compound; symmetry; method; formation energy [eV per atom]
tetragonal Ti12MnGeSb4Cl12; P4/mmm; ML-DFT-r2SCAN; -1.31
cubic Mg11Zn2Ga11; Pm-3m; ML-DFT-r2SCAN; -0.07
triclinic CoZr(PO4)2; P1; ML-r²SCAN+U; -2.69
Cu2ZnAl3PO5; P-4; ML-DFT-r2SCAN; -2.07
orthorhombic Ba2CaNi3C3; Cmcm; ML-DFT-r2SCAN; -0.09
orthorhombic SrCdSiSe4; Ama2; ML-DFT-r2SCAN; -1.15
rhombohedral YZr4S8; R-3m; ML-DFT-r2SCAN; -1.95
Zr4SnSi7; P-1; ML-DFT-r2SCAN; -0.58